Estimates, from a fitted model

For each compound: ML-estimated bandgap [electron-volts]; ML-estimated thermal conductivity k [W/(m K)]; ML-estimated static dielectric constant
CoVO3 = 1.60 4.5 15.3
TbMg2F5 (Pbam, No. 55) = 3.26 3.1 6.6
K3La3Si7S20 = 3.53 0.9 10.7
RbNbTe2O7 = 3.69 1.1 33.9
TiNi3Se2O11 = 2.91 2.7 9.1
GeIrO4 = 1.27 19 14.6
Ag2SiS3 = 2.77 0.27 9.0
RbGdZnS3 = 3.62 1.3 11.4
TiFeClGa = 0.63 3.4 20.7
MgSF = 3.37 3.6 7.1
K6Ge3N4 = 1.33 2.5 9.5
CsSn2H5 (I4/mcm) = 3.12 1.9 10.2
TbK2CuSe4 = 1.20 2.2 11.5
Ag0.99Cu0.01HgAsS3 = 1.90 0.38 18.1
PrBr2.88Cl0.12 = 4.69 0.58 11.1
InFeTe3 = 0.43 1.2 18.2
TiIr0.98Rh0.02Sb = 1.89 10 23.1
Sm(LiSe)3 = 2.49 1.9 13.4
Ga0.8In0.2P = 2.24 20 11.4
SrZnAs2O7 = 4.52 1.8 9.5
Bi2S2.97O0.03 = 1.24 0.8 83
LiHoS2 = 3.50 2.9 14.9
HgC2Se2N2 = 3.05 1.5 8.6
BaZnSiS1.32O2.68 = 4.92 1.8 9.3
Cu2GeS1.99Se1.01 = 1.43 1.5 13.0
HO2La = 5.35 4.0 18.5
GaAs3 = 0.93 4.6 18.4
BiS0.97O0.03I = 1.54 0.70 44.7
YAg2NO5 (P21) = 2.87 0.9 11.4
SrNaBS3 = 3.56 1.5 9.4
KInO2 = 3.81 5.9 10.4
V2Er4O11 = 3.00 2.9 13.2